# Neural-network predictions for known or invented materials (not simulated directly)

According to ML-r2SCAN, K2RuF6 (P-3m1) has an energy by which FM order is favored over the best competing order of 0 meV per magnetic atom.